Please note that all values here are machine-learned estimates of the indicated method's results, not actual calculations or measurements. Some random noise has been added.

If you need the relaxed separation work for the interface between Rh (111) and baddeleyite-structured ZrO2 (-111) containing 0.35 ML of chlorine (remark: this method failed a lab check: a work of adhesion's change between two substrates), surrogate r2SCAN+rVV10 gives 0.4 J m-2.
Within surrogate DFT-r2SCAN, the relaxed separation work for the K (110)/WSi2 (001) interface with a sheet density of 1.2e15 nitrogen atoms per cm² (remark: not checked against measurements) comes to 1.1 J m-2.
Using surrogate r2SCAN+rVV10, we find that the relaxed work of separation for RuAl (110)/WC-terminated W2C (110) with 1.1e15 atoms/cm² of titanium between film and substrate (remark: this method has passed no lab check, and failed one on pairs that react) is 4.7 J m-2.
Property: impurity-modified work of separation; system: Ag (001) bonded to MgF2 (110) with hydrogen at a coverage of 0.83 ML in between (remark: not checked against measurements); surrogate DFT-r2SCAN value: about 0.09 J m-2.
For the work of separation (relaxed separated slabs minus the joined interface, per unit area, with the impurity on its preferred side) for the CoAl (110)/B-terminated ScB2 (0001) boundary decorated with an amount of chlorine equivalent to 0.25 ML (remark: not checked against measurements), the surrogate DFT-r2SCAN value is about 0.04 J m-2.
